Learned estimates of DFT results for materials that may not exist (not simulated directly):

We ran ML-r2SCAN meta-GGA on an Au3Nb electrode on Al2O3, interfacial oxygen 2 nm⁻² (remark: a learned potential made the glass) and found that its unrelaxed work of adhesion is 1.67 J m-2.
When a crystalline W3Ti electrode on Al2O3, interfacial oxygen 4.5 nm⁻² is calculated with ML-r2SCAN meta-GGA (remark: a learned potential made the glass), the unrelaxed work of adhesion is 2.22 J m-2.
When a crystalline Nb3V electrode on ZrO2 is calculated with ML-r2SCAN meta-GGA (remark: a learned potential made the glass), the unrelaxed work of adhesion is 3.51 J m-2.
When a Ca3Lu electrode on Al2O3 is calculated with ML-r2SCAN meta-GGA (remark: a learned potential made the glass), the unrelaxed work of adhesion is 3.17 J m-2.
We ran ML-r2SCAN meta-GGA on a crystalline Nb3AlN4 electrode on Al2O3, interfacial oxygen 7 nm⁻² (remark: a learned potential made the glass) and found that its unrelaxed work of adhesion is 4.12 J m-2.
When a Hf3In electrode on ZrO2, interfacial oxygen 2 nm⁻² is calculated with ML-r2SCAN meta-GGA (remark: a learned potential made the glass), the unrelaxed work of adhesion is 3.91 J m-2.
We ran ML-r2SCAN meta-GGA on an IrNi electrode on Al2O3 (remark: a learned potential made the glass) and found that its unrelaxed work of adhesion is 1.60 J m-2.
When a MgOs electrode on HfSiO4 is calculated with ML-r2SCAN meta-GGA (remark: a learned potential made the glass), the unrelaxed work of adhesion is 1.58 J m-2.
We ran ML-r2SCAN meta-GGA on largely disordered Os3Zr on amorphous ZrO2 (remark: a learned potential made the glass) and found that its unrelaxed work of adhesion is 3.94 J m-2.
When a crystalline HfZrN2 electrode on HfSiO4 is calculated with ML-r2SCAN meta-GGA (remark: a learned potential made the glass), the unrelaxed work of adhesion is 0.87 J m-2.
When a Hf3Ni electrode on SiO2 is calculated with ML-r2SCAN meta-GGA (remark: a learned potential made the glass), the unrelaxed work of adhesion is 3.07 J m-2.
We ran ML-r2SCAN meta-GGA on a BaCr electrode on HfO2, interfacial oxygen 2 nm⁻² (remark: a learned potential made the glass) and found that its unrelaxed work of adhesion is 2.56 J m-2.
We ran ML-r2SCAN meta-GGA on an IrSc electrode on HfO2 (remark: a learned potential made the glass) and found that its unrelaxed work of adhesion is 3.66 J m-2.
We ran ML-r2SCAN meta-GGA on a crystalline Nb3MoC4 electrode on HfSiO4 (remark: a learned potential made the glass) and found that its unrelaxed work of adhesion is 0.95 J m-2.
When Bi3Ba on amorphous ZrO2 is calculated with ML-r2SCAN meta-GGA (remark: a learned potential made the glass), the unrelaxed work of adhesion is 1.33 J m-2.
When a crystalline Ir3Cu electrode on Al2O3, interfacial oxygen 7 nm⁻² is calculated with ML-r2SCAN meta-GGA (remark: a learned potential made the glass), the unrelaxed work of adhesion is 1.40 J m-2.
When a Ta3Y electrode on Al2O3 is calculated with ML-r2SCAN meta-GGA (remark: a learned potential made the glass), the unrelaxed work of adhesion is 3.16 J m-2.
We ran ML-r2SCAN meta-GGA on a crystalline Ta3LaN4 electrode on ZrO2, interfacial oxygen 4.5 nm⁻² (remark: a learned potential made the glass) and found that its unrelaxed work of adhesion is 4.35 J m-2.
We ran ML-r2SCAN meta-GGA on an Ag3Pt electrode on Al2O3 (remark: a learned potential made the glass) and found that its unrelaxed work of adhesion is 0.70 J m-2.
When Cd3Mn on amorphous HfO2 is calculated with ML-r2SCAN meta-GGA (remark: a learned potential made the glass), the unrelaxed work of adhesion is 0.62 J m-2.
When a Fe3Ta electrode on ZrO2 is calculated with ML-r2SCAN meta-GGA (remark: a learned potential made the glass), the unrelaxed work of adhesion is 3.03 J m-2.
When a Pt3Ba electrode on Al2O3, interfacial oxygen 4.5 nm⁻² is calculated with ML-r2SCAN meta-GGA (remark: a learned potential made the glass), the unrelaxed work of adhesion is 1.97 J m-2.
When a Ta3Co electrode on HfSiO4 is calculated with ML-r2SCAN meta-GGA (remark: a learned potential made the glass), the unrelaxed work of adhesion is 2.21 J m-2.
When a crystalline PdRu electrode on Al2O3 is calculated with ML-r2SCAN meta-GGA (remark: a learned potential made the glass), the unrelaxed work of adhesion is 1.20 J m-2.
We ran ML-r2SCAN meta-GGA on a Pd3Ti electrode on Al2O3, interfacial oxygen 2 nm⁻² (remark: a learned potential made the glass) and found that its unrelaxed work of adhesion is 2.41 J m-2.
When a largely disordered Ru3Pb electrode on Al2O3 is calculated with ML-r2SCAN meta-GGA (remark: a learned potential made the glass), the unrelaxed work of adhesion is 0.83 J m-2.
When an Al3Mg electrode on HfO2 is calculated with ML-r2SCAN meta-GGA (remark: a learned potential made the glass), the unrelaxed work of adhesion is 2.01 J m-2.
We ran ML-r2SCAN meta-GGA on a largely disordered W3La electrode on ZrO2 (remark: a learned potential made the glass) and found that its unrelaxed work of adhesion is 3.90 J m-2.
When LaAg on amorphous HfO2 is calculated with ML-r2SCAN meta-GGA (remark: a learned potential made the glass), the unrelaxed work of adhesion is 2.87 J m-2.
When a W3Mg electrode on HfO2, interfacial oxygen 2 nm⁻² is calculated with ML-r2SCAN meta-GGA (remark: a learned potential made the glass), the unrelaxed work of adhesion is 3.15 J m-2.
When a largely disordered CuC electrode on HfO2 is calculated with ML-r2SCAN meta-GGA (remark: a learned potential made the glass), the unrelaxed work of adhesion is 1.59 J m-2.
We ran ML-r2SCAN meta-GGA on an Al3Cd electrode on HfO2, interfacial oxygen 7 nm⁻² (remark: a learned potential made the glass) and found that its unrelaxed work of adhesion is 3.64 J m-2.